# Predictions of a model fitted to DFT (not calculations)

crystal & space group & system & method & remark & result \\
\hline
Sr3Dy2Al6MoO17 & P1 & - & ML-HSE06 & 4f levels left out & estimated band-gap energy 2.44 eV \\
MgSn2As2 & R-3m & (01-18) surface & ML-r2SCAN+rVV10 & - & surface energy 0.56 J/m² \\
PbYO2 & R-3m & - & ML-r2SCAN & - & plasma energy 5.16 eV \\
Sc2SnSe4 & Cmcm & (1 3 0)-oriented surface & ML-r2SCAN & - & surface energy 0.34 J/m² \\
LiCoO2(0001) on a CuPN2(100) substrate & - & - & ML-r2SCAN+rVV10 with HSE06 band edges & - & valence band step from CuPN2 to LiCoO2 -1.13 eV \\
a-P0.8Sr0.2O1.4/GaN & - & - & ML-r2SCAN with hybrid band edges & a learned potential made the glass; this method failed a lab check & conduction-edge offset (barrier for electrons) 4.19 eV \\
SiSe2(010) on a Na2PtO2(001) substrate & - & - & ML-r2SCAN+rVV10 with HSE06 band edges & - & valence band step from Na2PtO2 to SiSe2 -1.76 eV \\
amorphous Zr45Fe45Y10 oxide & - & - & ML-r2SCAN with HSE06's shift & a learned potential made the glass; this method failed a lab check & estimated optical band gap (Tauc) 4.26 eV \\
Sn3VN4 & Pm-3m & - & ML-r2SCAN & - & αV/3 at 300 K 12.8 ppm/K \\
TiGe2/BP(110) stack & - & - & ML-r2SCAN & - & interfacial energy 1.49 J/m² \\
La6NiGe2S14 & P3 & - & ML-r2SCAN & - & direction-averaged phonon thermal conductivity of the isotopically pure crystal at 300 K from the Boltzmann transport equation with r2SCAN 1.67 W/(m·K) \\
a-La0.8Al0.2O1.5/1L-MoTe2 & - & - & ML-r2SCAN with hybrid band edges & a learned potential made the glass; this method failed a lab check & conduction-edge offset (barrier for electrons) 3.13 eV \\
Sc3Cu2In3 & P-62m & - & ML-r2SCAN & - & ΔEf -0.44 eV/atom \\
Ag7Bi8As9 & Pm & - & ML-r2SCAN+rVV10 & without LO-TO splitting & highest optical phonon frequency at Γ 201 1/cm \\
Si26H22N4O10Zn2 & P-1 & - & ML-r2SCAN+rVV10 & - & mh* 2.69 mₑ \\
1L-ZrNCl on a PdTe2 electrode & - & - & ML-r2SCAN+rVV10 & - & unrelaxed interfacial cleavage energy 0.20 J/m² \\